Surrogate-model predictions

With ML-estimated r2SCAN+rVV10, we obtain for Pm-3m TiRe(110) on Im-3 IrAs3(110) (remark: this method failed a lab check: work of separation) an interfacial work of separation of 3.5 J m⁻².